Estimates for ideal, clean interfaces

Q: What does estimated r2SCAN+rVV10 give for I-42d MgGeAs2(100) on P4mm BaTiO3(100)?
A: The ideal work of separation (W_sep) is 1.43 J/m2.